# Estimates from a network trained on simulations for real and hypothetical materials

Formula & Symmetry & Theory & Plasmonic quality −ε1/ε2 at 633 nm \\
\hline
Y$_3$Co$_8$Sn$_4$ & P6$_3$mc, No. 186 & ML-r2SCAN meta-GGA & 0.06 \\
RuCu$_2$Ga$_3$ & P4/mmm, No. 123 & ML-r2SCAN meta-GGA & 0.25 \\
Sn$_4$PtAl$_3$ & Pmm2, No. 25 & ML-r2SCAN meta-GGA & 0.19 \\
Pd2HfGa & Pmmn & ML-r2SCAN meta-GGA & 0.00 \\
Hf$_4$Mg$_2$IrPt$_3$O$_6$ & C2, No. 5 & ML-r2SCAN meta-GGA & 0.02 \\
ScMg2Au2Zn2 & P31m & ML-r2SCAN meta-GGA & 0.45 \\
CaRh$_2$Mg$_2$ & P4/nmm, No. 129 & ML-r2SCAN meta-GGA & 0.38 \\
La$_8$Au$_3$In$_2$ & Cmmm, No. 65 & ML-r2SCAN meta-GGA & 0.33 \\
Ca$_6$InAl$_2$ & Immm, No. 71 & ML-r2SCAN meta-GGA & 0.64 \\
MnTeCl$_2$ & R$\bar{3}$m, No. 166 & ML-r2SCAN+U+rVV10 & 1.24 \\
Y$_3$AgAl$_3$Sn$_2$ & P$\bar{6}$2m, No. 189 & ML-r2SCAN meta-GGA & 0.02 \\
YNb$_5$ & P4$_2$/mcm, No. 132 & ML-r2SCAN meta-GGA & 0.32 \\